All results below come from a machine-learned surrogate that estimates what the named method would give; none is a calculation or measurement. Some random noise has been added.

For a system consisting of a single Zr interstitial at the Er5Si3/SiGe(001) interface (remark: an idealized interface), the ML-r²SCAN bulk-to-interface transfer energy (dopant energy at the best interface site minus that in the semiconductor) is -2.73 eV.
The association energy (> 0 is attractive) for neutral pair from neutral constituents obtained with ML-HSE for the O–Au complex (O(Ge)–Au(i)) in zinc blende Si0.5Ge0.5 (ordered alloy phase) is 2.5 eV.
For a system consisting of the dopant-decorated vacancy Al2Sn2V in silicon (remark: all defects neutral), the ML-HSE cumulative binding energy is 4.6 eV.
Property: binding energy (positive if they attract) (between neutral defects); system: a phosphorus–niobium defect pair (P_{Sr}–Nb_{i}) in tetragonal strontium titanate (I4/mcm); ML-HSE value: 3.5 eV.
Note on TiN(001) bonded to Ti-terminated Ti3SiC2(0001) with 4.1e14 C atoms per square centimetre in between (remark: not checked against measurements): work of adhesion (energy per area to part the interface into relaxed surfaces, leaving the impurity where the energy is lower) with ML-r²SCAN is 2.0 J/m^2.
The ML-HSE prediction for the binding energy of the complex (neutral defects, energy released on pairing) of a complex of a niobium interstitial defect and silicon on the sulfur site in molybdenite (molybdenum disulfide) (P63/mmc, #194) is 2.41 eV.
In the ML-HSE description of the Sn_Ga–Te_As center in cubic gallium arsenide, the binding energy (positive if they attract) (between neutral defects) is 0.39 eV.
Here the binding energy (positive if they attract) (between neutral defects) for Cu on Ge's site next to interstitial Nb in zinc-blende SiGe (F-43m, an ordered alloy) is given by ML-HSE as about 1.93 eV.
The ML-HSE result for the E_bind (positive means attraction) for neutral pair from neutral constituents of the Ru-Ru pair (Ru_Ga–Ru_i) in cubic GaAs is 1.0 eV.
In the case of diamond-cubic germanium containing an extra F atom between lattice sites attached to a vacant site bordered by two As in substitutional positions (remark: all defects neutral), the interstitial-to-cluster binding energy from ML-HSE is 1.69 eV.
For Ru(0001) on Al2SiO5(001) with Ti at an areal density of 13.1 nm^-2 where the two meet (remark: not checked against measurements), the interfacial work of separation (both surfaces relaxed, impurity retained by the one that binds it more strongly) at the ML-r²SCAN level of theory is about 2.00 J/m^2.
With exchange and correlation described by ML-r2SCAN+rVV10, the work of separation after relaxation for Au(111) on SnO2(110) with 3.5e14 Mg atoms per square centimetre between them (remark: this method failed a lab check: a work of adhesion's change between two substrates) is about 1.7 J/m^2.
The ML-r2SCAN+rVV10 prediction for the relaxed separation work (lower of the values for leaving the impurity on the film or on the substrate) of the Cd(0001)-on-RhSi(001) interface carrying Mg at an areal density of 2.7 nm^-2 (remark: this method has passed no lab check, and failed one on pairs that react) is 1.6 J/m^2.
